Task: estimate the ML-r2SCAN+U result for Ag2 Cu1 O4 Ti1 in P2/m.
Answer: Poisson ratio 0.380

Task: estimate the ML-DFT (r2SCAN) result for Rh6 Sc1 Sn4 in P-6m2.
Answer: Poisson ratio 0.371